Estimated by a model fitted to DFT

| compound | symmetry | case | method | remark | result |
|---|---|---|---|---|---|
| rhombohedral LaAlO3 | R-3c | Zn on La's site next to interstitial N | ML-predicted HSE06 | shallow levels aren't counted | (−/2−) level's depth below the conduction band minimum 2.41 eV |
| cubic boron monoarsenide | F-43m | Nb–vacancy pair moving on the B sublattice, zinc-blende, q = 0 | ML-predicted HSE06 | - | migration barrier 3.96 eV |
| h-BN | P63/mmc | F on N's site next to interstitial O | ML-estimated HSE06 | - | binding energy Eb (F_N[+] + O_i[2−] ⇌ (F_N-O_i)[−], isolated defects minus complex) 5.61 eV |
| cubic scandium(III) oxide | - | P replacing O neighboring Zr replacing Sc (P_O–Zr_Sc) | ML-estimated HSE06 | - | binding energy Eb (P_O[3+] + Zr_Sc[+] ⇌ (P_O-Zr_Sc)[4+], isolated defects minus complex) -0.61 eV |
| monoclinic ZrO2 | P21/c | C on Zr's site next to Ga on Zr's site | ML-estimated HSE06 | - | binding energy Eb (C_Zr[2−] + Ga_Zr[−] ⇌ (C_Zr-Ga_Zr)[3−], isolated defects minus complex) 0.25 eV |
| tetragonal zirconium(IV) silicate | I41/amd | Sr_i diffusion, zircon-type, q = +2 | ML-predicted r2SCAN | - | migration barrier 0.4 eV |
| w-aluminium nitride | - | Sr replacing Al neighboring an Al self-interstitial (Sr_Al–Al_i) | ML-predicted HSE06 | - | binding energy Eb (neutral pair from neutral constituents, isolated defects minus complex) 5.12 eV |
| hexagonal tungsten(IV) sulfide | P63/mmc | Ca_i diffusion, bulk 2H, q = +2 | ML-predicted HSE06 | - | migration barrier 1.22 eV |
| hexagonal gallium mononitride | - | C replacing Ga neighboring Y replacing Ga (C_Ga–Y_Ga) | estimated HSE06 | - | binding energy Eb (C_Ga[+] + Y_Ga[0] + e⁻ ⇌ (C_Ga-Y_Ga)[0], isolated defects minus complex) 0.75 eV |
| sphalerite (zinc(II) sulfide) | - | C replacing S neighboring Se replacing S (C_S–Se_S) | ML-estimated HSE06 | shallow levels aren't counted | (0/−) level relative to the valence band maximum 1.19 eV |
| α-quartz silicon(IV) oxide | - | C replacing O neighboring Li at an interstitial site (C_O–Li_i) | ML-predicted HSE06 | - | binding energy Eb (neutral pair from neutral constituents, isolated defects minus complex) 4.11 eV |
| cubic elemental silicon | Fd-3m | Lu–vacancy pair moving on the Si sublattice, diamond-cubic, q = -1 | ML-estimated HSE06 | - | migration barrier 2.68 eV |
| β-Si3N4 | P63/m | Sn on Si's site next to Sn on Si's site | estimated HSE06 | - | binding energy Eb (Sn_Si[2−] + Sn_Si[2−] ⇌ (Sn_Si-Sn_Si)[4−], isolated defects minus complex) -1.24 eV |
| 4H-SiC | P63mc | Cl on C's site next to S on C's site | ML-predicted HSE06 | - | binding energy Eb (Cl_C[3+] + S_C[2+] ⇌ (Cl_C-S_C)[5+], isolated defects minus complex) -2.42 eV |
| cubic zinc monoselenide | F-43m | Mo_i diffusion, zinc-blende, q = +1 | ML-predicted HSE06 | - | migration barrier 0.93 eV |
| monoclinic HfO2 | P21/c | In on Hf's site next to Y on Hf's site | ML-estimated HSE06 | - | binding energy Eb (neutral pair from neutral constituents, isolated defects minus complex) 1.06 eV |
| hexagonal lanthanum(III) oxide | - | C replacing O neighboring a missing La atom (C_O–V_La) | ML-estimated HSE06 | shallow levels aren't counted | (4−/5−) level relative to the valence band maximum 4.34 eV |
| theta-aluminium oxide | - | Hf replacing Al neighboring Sc replacing Al (Hf_Al–Sc_Al) | ML-estimated HSE06 | shallow levels aren't counted | (+/0) level relative to the valence band maximum 5.39 eV |
| zincite (zinc monoxide) | - | Ag replacing Zn neighboring Be at an interstitial site (Ag_Zn–Be_i) | ML-estimated HSE06 | - | binding energy Eb (EF at the VBM, isolated defects minus complex) 0.32 eV |
| zinc-blende aluminium arsenide | F-43m | Zr replacing Al neighboring N at an interstitial site (Zr_Al–N_i) | surrogate HSE06 | - | binding energy Eb (Zr_Al[+] + N_i[0] ⇌ (Zr_Al-N_i)[+], isolated defects minus complex) 0.48 eV |
| monoclinic gallia | C2/m | Nb–vacancy pair moving on the Ga sublattice, β-phase, q = -1 | estimated HSE06 | - | migration barrier 2.71 eV |
| diamond-cubic germanium | - | O substitutional neighboring a Ti substitutional (O_Ge–Ti_Ge) | surrogate HSE06 | shallow levels aren't counted | (+/0) level's depth below the conduction band minimum 0.58 eV |
| cubic cadmium(II) telluride | F-43m | Zr_i diffusion, zinc-blende, q = +4 | surrogate r2SCAN | - | migration barrier 1.57 eV |
| bixbyite indium sesquioxide | - | Sc replacing In neighboring an O self-interstitial (Sc_In–O_i) | estimated HSE06 | - | binding energy Eb (Sc_In[0] + O_i[+] ⇌ (Sc_In-O_i)[+], isolated defects minus complex) 0.54 eV |
| cubic carbon | Fd-3m | Ag_i diffusion, diamond-cubic, q = 0 | surrogate r2SCAN | - | migration barrier 1.92 eV |
| tetragonal strontium titanium oxide | I4/mcm | Be replacing Sr neighboring W replacing Sr (Be_Sr–W_Sr) | estimated HSE06 | shallow levels aren't counted | (2+/+) level's depth below the conduction band minimum 0.37 eV |
| zinc-blende GaSb | F-43m | P on Sb's site next to interstitial vanadium (V, which isn't a vacancy) | ML-predicted HSE06 | - | binding energy Eb (P_Sb[0] + vanadium_i[0] + e⁻ ⇌ (P_Sb-vanadium_i)[−], isolated defects minus complex) 0.3 eV |
| cubic yttrium(III) oxide | Ia-3 | Sn replacing Y neighboring an O self-interstitial (Sn_Y–O_i) | ML-HSE06 | - | binding energy Eb (Sn_Y[−] + O_i[2−] ⇌ (Sn_Y-O_i)[3−], isolated defects minus complex) -0.3 eV |
| HfSiO4 | I41/amd | Ta migration by the interstitial mechanism, zircon-type, charge +1 | surrogate r2SCAN | - | migration barrier 1.01 eV |
| anatase (titanium(IV) oxide) | - | Be replacing Ti neighboring Y replacing Ti (Be_Ti–Y_Ti) | surrogate HSE06 | shallow levels aren't counted | (−/3−) level relative to the valence band maximum 1.61 eV |
| HfZrO4 | Pc | Br on O's site next to Mn on Zr's site, an ordered alloy | ML-HSE06 | shallow levels aren't counted | (2+/+) level relative to the valence band maximum 0.96 eV |
| rutile germanium oxide | - | As replacing Ge neighboring Na replacing Ge (As_Ge–Na_Ge) | ML-estimated HSE06 | shallow levels aren't counted | (+/0) level relative to the valence band maximum 0.51 eV |